Rough figures, taken from calculations and perturbed at random

monoclinic HfO2 in P21/c, nearest-neighbour configuration of Nb substituting for Hf and Al substituting for Hf by approximate HSE06 => binding energy in the neutral charge state 3.46 eV